Estimates, from a fitted model

Columns: ML-estimated fundamental gap [eV]; ML-estimated thermal conductivity [W/mK]; ML-estimated bulk modulus [gigapascals]; ML-estimated Debye θ [kelvin]
OMn(CN)4 | 4.4 3.91 27.5 242
dysprosium silver telluride DyAgTe$_2$ | 1.2 0.89 45.0 179
MgTa$_2$S$_4$O$_2$ | 1.7 2.45 90 300
Sc3Se2NO11 | 4.4 2.29 66 372
KRb12Mn2BiTe10 | 1.6 0.57 15.6 126
strontium niobium zinc oxide Sr$_3$Nb$_2$ZnO$_9$ | 3.8 2.09 146 401
thallium chromium oxide TlCrO$_2$ | 1.5 4.63 116 320
Ba$_2$FeB$_4$O$_9$ | 3.0 2.51 65 384